These calculated values have been blurred a little, so none is exact

When substitutional F on the O sublattice beside a F atom occupying an O site in sinoite (Si2N2O) is calculated with approximate HSE06, the pair binding energy at total charge 0 is 0.85 eV.
When a C_N substitution next to C at a Si site in β-Si3N4 is calculated with approximate HSE06, the neutral binding energy is 1.12 eV.
We ran approximate HSE06 on the 1NN complex of Si occupying one C site with a vacancy left by a missing C atom in 4H-SiC (remark: Si_C–v_C can rearrange into a lower defect) and found that its location of ε(+2/+1) above the valence band edge is 1.57 eV.
We ran approximate HSE06 on Hf at an Al site next to substitutional Hf on the Al sublattice in 2H-AlN and found that its defect-pair binding energy for Hf_Al(+1) + Hf_Al(+1) → Hf_Al–Hf_Al(+2) is -0.53 eV.
When the Al_Zr-N_O pair in monoclinic ZrO2 is calculated with approximate HSE06 (remark: Al_Zr–N_O(+4) has rearranged away from the named sites), the +4/+3 level, VBM-referenced is 1.12 eV.
When boron in place of one magnesium atom in periclase (MgO) is calculated with approximate HSE06, the transition level above valence band (+1/0) is 5.99 eV.
We ran approximate HSE06 on a complex of the Si-on-Al substitution and H at an interstitial site at nearest-neighbour separation in α-Al2O3 (R-3c) and found that its binding energy (positive if they attract) (Si_Al(0) + H_i(-1) → Si_Al–H_i(-1)) is 2.14 eV.
When F substituting for O as a nearest neighbour of substitutional Y on the Hf site in polar orthorhombic HfO2 is calculated with approximate HSE06, the energy released by the reaction F_O(+1) + Y_Hf(-1) → F_O–Y_Hf(0) is 0.62 eV.